Task: estimate the ML-r2SCAN+rVV10 result for amorphous 47B2O3–37La2O3–16Na2O (mol%) (remark: a learned potential made the glass).
Answer: Young's modulus 63 GPa

Q: What does ML-r2SCAN+rVV10 give for amorphous 69SiO2–19SnO2–12CaO (mol%) (remark: a learned potential made the glass)?
A: The Young's modulus is 70 GPa.

Task: estimate the ML-r²SCAN result for amorphous Ta74Si26 (remark: a learned potential made the glass; the modulus is about 15% above a fully relaxed glass's).
Answer: Young's modulus 190 GPa

Task: estimate the ML-r2SCAN+rVV10 result for a-Al0.6Sc0.23Hf0.17O1.295N0.193 (remark: a learned potential made the glass).
Answer: Young's modulus 153 GPa

Q: What does ML-r2SCAN+rVV10 give for amorphous 63HfO2–37GeO2 (mol%) (remark: a learned potential made the glass)?
A: The Young's modulus is 114 GPa.

Task: estimate the ML-r²SCAN result for Zr69Ni31 metallic glass (remark: a learned potential made the glass; the modulus is about 15% above a fully relaxed glass's).
Answer: Young's modulus 72 GPa

Task: estimate the ML-r2SCAN+rVV10 result for amorphous Na75Sb25 oxide (remark: a learned potential made the glass).
Answer: Young's modulus 45 GPa

Q: What does ML-r2SCAN+rVV10 give for amorphous Ti57Bi35Al8 oxide (remark: a learned potential made the glass)?
A: The Young's modulus is 88 GPa.

Task: estimate the ML-r2SCAN+rVV10 result for a-N58Nb33Ni9 (mass density 2.219 g cm⁻³) (remark: a learned potential made the glass).
Answer: Young's modulus 149 GPa

Task: estimate the ML-r2SCAN+rVV10 result for amorphous 82.5TiO2–14.4ZrO2–3.1Nb2O5 (mol%) (remark: a learned potential made the glass).
Answer: Young's modulus 124 GPa

Task: estimate the ML-r2SCAN+rVV10 result for amorphous 79.5SiO2–20.5Al2O3 (mol%) (remark: a learned potential made the glass).
Answer: Young's modulus 78 GPa

Q: What does ML-r2SCAN+rVV10 give for amorphous Sr37Al24Si24Co15 oxide (remark: a learned potential made the glass)?
A: The Young's modulus is 69 GPa.

Task: estimate the ML-r2SCAN+rVV10 result for a-Ge46S26Te28 (remark: a learned potential made the glass).
Answer: Young's modulus 29 GPa

Q: What does ML-r2SCAN+rVV10 give for amorphous W61Si39 oxynitride with 43% N (remark: a learned potential made the glass)?
A: The Young's modulus is 112 GPa.

Q: What does ML-r²SCAN give for Fe85B12C3 metallic glass (remark: a learned potential made the glass; the modulus is about 15% above a fully relaxed glass's)?
A: The Young's modulus is 162 GPa.

Task: estimate the ML-r2SCAN+rVV10 result for amorphous 86.4HfO2–13.6Al2O3 (mol%) (remark: a learned potential made the glass).
Answer: Young's modulus 155 GPa

Q: What does ML-r2SCAN+rVV10 give for a-Ge0.48W0.37Si0.15O1.694N0.45 (remark: a learned potential made the glass)?
A: The Young's modulus is 60 GPa.

Q: What does ML-r2SCAN+rVV10 give for amorphous 42.1Nb2O5–49.6WO3–8.3Ta2O5 (mol%) (remark: a learned potential made the glass)?
A: The Young's modulus is 49 GPa.

Q: What does ML-r2SCAN+rVV10 give for amorphous 22.7Al2O3–34.4BaO–28.2MgO–14.7HfO2 (mol%) (remark: a learned potential made the glass)?
A: The Young's modulus is 82 GPa.

Task: estimate the ML-r2SCAN+rVV10 result for amorphous 87CaO–13HfO2 (mol%) (remark: a learned potential made the glass).
Answer: Young's modulus 76 GPa

Task: estimate the ML-r2SCAN+rVV10 result for amorphous 33.6B2O3–31.8Ta2O5–16.4P2O5–18.2BaO (mol%) (remark: a learned potential made the glass).
Answer: Young's modulus 58 GPa

Task: estimate the ML-r2SCAN+rVV10 result for a-P71H29 (mass density 2.187 g cm⁻³) (remark: a learned potential made the glass).
Answer: Young's modulus 62 GPa

Task: estimate the ML-r²SCAN result for Co78P15Y7 metallic glass (remark: a learned potential made the glass; the modulus is about 15% above a fully relaxed glass's).
Answer: Young's modulus 142 GPa

Q: What does ML-r²SCAN give for amorphous Fe74Co13B13 (remark: a learned potential made the glass; the modulus is about 15% above a fully relaxed glass's)?
A: The Young's modulus is 162 GPa.